Machine-learning estimates, not calculations

SrSi<sub>6</sub>N<sub>8</sub>(100) deposited on AuBr(001) by estimated r²SCAN+rVV10 → work of separation 0.3 J/m2
P63/mmc Lu(10-10) on C2/m TaAs2(20-1) by estimated r²SCAN+rVV10 → work of separation 3.26 J/m2